Provenance: each value below was estimated by a machine-learned model emulating the named method, and none was calculated or measured. Some random noise has been added.

We report the ML-r2SCAN bulk-to-interface segregation energy for Sn on a host lattice site at the interface of Ge(001) with an overlayer of Pb (fcc) (remark: an idealized interface) as about -0.24 eV.
For Al at an interstitial site at an interface site in the Ir2Si/Si(110) stack (remark: an idealized interface), ML-r2SCAN gives the segregation energy (dopant energy at the best interface site minus that inside the semiconductor) as -3.1 eV.
The ML-r2SCAN prediction for the segregation energy (final minus initial energy as the dopant leaves the semiconductor interior for the best interface site) of Cr at an interstitial site at the interface that SiGe(001) forms with TiPdGe (remark: an idealized interface) is -2.08 eV.
Our ML-r2SCAN estimate of the segregation energy for the ZrSi (FeB type)/Ge(001) interface with vanadium at an interstitial site (remark: an idealized interface) is -3.00 eV.
When substitutional Te at the Os/Si(110) interface (remark: an idealized interface) is treated with ML-r2SCAN, the interface segregation energy is about -1.6 eV.
Note on substitutional B on the Si site at the RuZn3 (relaxed from COD 7007706)/Si(001) interface (remark: an idealized interface): interface segregation energy (lowest-energy interface site minus semiconductor bulk site) with ML-r2SCAN is -1.0 eV.
Note on a single Fe interstitial at the interface of Hf on Si(001) (remark: an idealized interface): dopant segregation energy with ML-r2SCAN is about -2.63 eV.
ML-r2SCAN predicts the segregation energy (energy change on moving the dopant from inside the semiconductor to its most stable interface site) for Ta at an interstitial site at the boundary between Ge(001) and a film of Pt3Si (cementite type) (remark: an idealized interface) to be -3.45 eV.
Q: What is the ML-r2SCAN dopant segregation energy (positive if the dopant prefers the semiconductor interior to every interface site) for the Fe interstitial where Mo2C (ζ-Fe2N type) meets SiGe(001) (remark: an idealized interface)? A: -2.5 eV.
With the ML-r2SCAN functional, the segregation energy per atom (most stable interface position minus a position inside the semiconductor) for Al on a host lattice site in the interfacial region of Zn/Si(001) (remark: an idealized interface) works out to -1.1 eV.
Q: What is the ML-r2SCAN interface segregation energy for one Ga atom in place of a host Si atom at the GdSi2/Si(110) interface (remark: an idealized interface)? A: -0.8 eV.
This section concerns the Pd interstitial at an interface site in the ScGe/Si(110) stack (remark: an idealized interface), whose segregation energy per dopant atom in ML-r2SCAN is -1.7 eV.
The ML-r2SCAN number for the best-site segregation energy (interface minus semiconductor interior) of Ca on Si(111) with one Ta atom in an interstitial position at the interface (remark: an idealized interface) is about -1.8 eV.
When an interstitial C atom at the boundary between SiGe(110) and a film of Pd2Si (remark: an idealized interface) is treated with ML-r2SCAN, the interfacial segregation energy is -2.6 eV.
For an extra Co atom between lattice sites at the C49-TiSi2/Ge(001) interface (remark: an idealized interface), we find the ML-r2SCAN interface segregation energy to be -2.1 eV.
